Approximate values from a learned model for possibly hypothetical materials:

With ML-r2SCAN, we obtain for monoclinic In5As4P (space group Cm) (temperature: 300) a direction-averaged phonon thermal conductivity of the isotopically pure crystal at 300 K from the Boltzmann transport equation with r2SCAN of 24.7 W/(m·K).

Calculations on tetragonal Sc2Al2C3 (space group P41) (temperature: 300) with ML-r2SCAN yield a direction-averaged phonon thermal conductivity of the isotopically pure crystal at 300 K from the Boltzmann transport equation with r2SCAN of 9.8 W/(m·K).

With ML-r2SCAN, we obtain for rhombohedral CdAl2O4 (space group R-3) (temperature: 300) a direction-averaged phonon thermal conductivity of the isotopically pure crystal at 300 K from the Boltzmann transport equation with r2SCAN of 5.8 W/(m·K).

With ML-r2SCAN, we obtain for orthorhombic AgBTeSe (space group I212121) (temperature: 300 K) a lattice thermal conductivity κ_l in the absence of isotopic disorder of 0.76 W/(m·K).

Calculations on orthorhombic YGaTiO5 (space group Pbam) (temperature: 300 K) with ML-r2SCAN yield a lattice thermal conductivity κ_l in the absence of isotopic disorder of 6.0 W/(m·K).

Calculations on orthorhombic ZnB4Se7 (space group Pmn21) (temperature: 300 K) with ML-r2SCAN yield a lattice thermal conductivity κ_l in the absence of isotopic disorder of 8.5 W/(m·K).

Calculations on hexagonal SrSi4O9 (space group P-6c2) with ML-r2SCAN yield a direction-averaged phonon thermal conductivity of the isotopically pure crystal at 300 K from the Boltzmann transport equation with r2SCAN of 4.7 W/(m·K).

With ML-r2SCAN, we obtain for monoclinic LiBiTiO4 (space group P21/c) (temperature: 300 K) a lattice thermal conductivity κ_l in the absence of isotopic disorder of 2.29 W/(m·K).

Calculations on orthorhombic Ge2MoO7 (space group Cmmm) with ML-r2SCAN yield a direction-averaged phonon thermal conductivity of the isotopically pure crystal at 300 K from the Boltzmann transport equation with r2SCAN of 14.8 W/(m·K).

With ML-r2SCAN+rVV10, we obtain for rhombohedral Mg3Pa2Si2As2Br14 (space group R-3m) (temperature: 300 K) a lattice thermal conductivity κ_l in the absence of isotopic disorder of 1.02 W/(m·K).

With ML-r2SCAN, we obtain for Cd5Se2S2O (space group P-1) a direction-averaged phonon thermal conductivity of the isotopically pure crystal at 300 K from the Boltzmann transport equation with r2SCAN of 2.30 W/(m·K).

Calculations on rhombohedral CoPtO3 (space group R-3) (temperature: 300 K) with ML-r2SCAN yield a lattice thermal conductivity κ_l in the absence of isotopic disorder of 18.7 W/(m·K).

Calculations on hexagonal KNbSe2 (space group P63/mmc) with ML-r2SCAN+rVV10 yield a direction-averaged phonon thermal conductivity of the isotopically pure crystal at 300 K from the Boltzmann transport equation with r2SCAN of 8.8 W/(m·K).

With ML-r2SCAN+rVV10, we obtain for hexagonal K2Se2 (space group P-62m) (temperature: 300 K) a lattice thermal conductivity κ_l in the absence of isotopic disorder of 1.20 W/(m·K).

With ML-r2SCAN, we obtain for orthorhombic CaMg(SeS3)2 (space group Pnma) (temperature: 300) a direction-averaged phonon thermal conductivity of the isotopically pure crystal at 300 K from the Boltzmann transport equation with r2SCAN of 1.24 W/(m·K).

Calculations on orthorhombic PtSn3O8 (space group Cmmm) (temperature: 300) with ML-r2SCAN yield a direction-averaged phonon thermal conductivity of the isotopically pure crystal at 300 K from the Boltzmann transport equation with r2SCAN of 39 W/(m·K).

Calculations on orthorhombic Hg2CdS3 (space group Cmc21) (temperature: 300 K) with ML-r2SCAN+rVV10 yield a lattice thermal conductivity κ_l in the absence of isotopic disorder of 0.53 W/(m·K).

With ML-r2SCAN, we obtain for orthorhombic MgHf2O5 (space group Cmcm) (temperature: 300 K) a lattice thermal conductivity κ_l in the absence of isotopic disorder of 10.3 W/(m·K).

Calculations on triclinic Gd3Hf3Ti4O15 (space group P1) (temperature: 300 K) with ML-r2SCAN+U yield a lattice thermal conductivity κ_l in the absence of isotopic disorder of 4.5 W/(m·K).

With ML-r2SCAN, we obtain for triclinic Li4TiSe4 (space group P1) (temperature: 300) a direction-averaged phonon thermal conductivity of the isotopically pure crystal at 300 K from the Boltzmann transport equation with r2SCAN of 1.80 W/(m·K).

With ML-r2SCAN, we obtain for monoclinic K2TlGaSb4 (space group Cc) (temperature: 300) a direction-averaged phonon thermal conductivity of the isotopically pure crystal at 300 K from the Boltzmann transport equation with r2SCAN of 0.48 W/(m·K).

With ML-r2SCAN, we obtain for monoclinic SrSn(PO4)2 (space group C2/m) (temperature: 300 K) a lattice thermal conductivity κ_l in the absence of isotopic disorder of 2.45 W/(m·K).

Calculations on tetragonal AgInSe2 (space group I4) with ML-r2SCAN yield a direction-averaged phonon thermal conductivity of the isotopically pure crystal at 300 K from the Boltzmann transport equation with r2SCAN of 0.59 W/(m·K).

With ML-r2SCAN+rVV10, we obtain for monoclinic Sc3AgTe4Pd4 (space group Cm) (temperature: 300 K) a lattice thermal conductivity κ_l in the absence of isotopic disorder of 1.49 W/(m·K).